Learned estimates of DFT results for materials that may not exist.

crystal & symmetry & case & theory & remark & defect formation energy with E$_{F}$ halfway between the VBM and CBM [eV] \\
\hline
Ga$_{2}$Al$_{3}$B$_{3}$O$_{12}$ & P2$_{1}$/c, #14 & chlorine substitutional on oxygen (Cl$_{O}$), in the growth environment that most promotes this defect & ML-r2SCAN with HSE06 band edges & further charges may be stable & 3.02 \\